Estimated by a model fitted to DFT

formula  method  separation work [J/m²]
SrCO₃(001)/Sb₂AsS₂(20-1) stack  surrogate r2SCAN+rVV10  0.35